formula, theory, interfacial energy [J m-2]
LaS deposited on AlSb(110), ML-DFT (r2SCAN), 0.4
MoN deposited on BAs(001), ML-DFT (r2SCAN), -2.5
Lu deposited on ZnO(10-10), ML-DFT (r2SCAN), -7.1
Ca deposited on AlN(0001), ML-DFT (r2SCAN), 1.1
Sn deposited on 4H-SiC(0001), ML-DFT (r2SCAN), 1.6
NbN deposited on Si(111), ML-DFT (r2SCAN), 0.4
ZrIr3 deposited on InAlP2(110), ML-DFT (r2SCAN), 0.3
Au deposited on CdZnTe2(001), ML-DFT (r2SCAN), 0.6
"Pd3Sn on Si(001), with segregated As", ML-DFT (r2SCAN), 0.1
Os on O-terminated diamond(110), ML-DFT (r2SCAN), 3.2
Hf2Au deposited on N-terminated diamond(111), ML-DFT (r2SCAN), 3.5
AuCu deposited on GaN(10-10), ML-DFT (r2SCAN), 1.6
MoAl5 deposited on AlGaSb2(001), ML-DFT (r2SCAN), 1.2
Pd2As deposited on Si(110), ML-DFT (r2SCAN), -0.2
Rh3Se8 on Ga2AsSb(001), ML-DFT (r2SCAN), 0.4
PtAl2 deposited on Cd2SeTe(001), ML-DFT (r2SCAN), 0.8
V2AlC deposited on AlGaSb2(001), ML-DFT (r2SCAN), 1.2
RuO2 deposited on β-Ga2O3(001), ML-DFT (r2SCAN), 1.6
Ti3Cu4 on AlN(10-10), ML-DFT (r2SCAN), 1.6
Nb5Si3 deposited on Ge(110), ML-DFT (r2SCAN), 1.2
Cu2As on Ge(111), ML-DFT (r2SCAN), 0.3
TaGe2 on BP(001), ML-DFT (r2SCAN), 1.6
ZrSi deposited on GaAs(110), ML-DFT (r2SCAN), 0.6
TiB deposited on ZnO(10-10), ML-DFT (r2SCAN), -0.9